Estimates, from a fitted model

For each compound: ML-estimated melting point [K]; ML-estimated bulk modulus K [GPa]; ML-estimated average atomic volume [Å³]
CoV | 1771 199 12.21
Ba4Sm4Zn3CoO15 | 1728 121 14.60
Al₃Sr | 1275 52 22.8
Na3GaI6 | 580 12.5 38.2
BaO₆RuS (P312, no. 149) | 1247 70 14.23
YIr3 (R-3m) | 2185 206 17.33
Ce₂Cu₂Pb | 1213 60 23.8
CuSb | 805 71 19.56